Machine-learning estimates, not calculations

Compound  Functional  Remark  Work of separation [J/m²]
fcc Al(100)/hexagonal Pt₂Si₃(10-10) junction  estimated r2SCAN+rVV10  -  1.8
Be(0001)/fluorite-structured CdF₂(111)  estimated r2SCAN+rVV10  this method failed a lab check: a work of adhesion's change between two substrates  0.8
La(111)/WSi-terminated W5Si3-structured W₅Si₃(110)  estimated r2SCAN+rVV10  this method has passed no lab check, and failed one on pairs that react  3.01
Re(0001)/A-type sesquioxide-structured La₂O₃(0001)  estimated r2SCAN+rVV10  this method failed a lab check: a work of adhesion's change between two substrates  1.41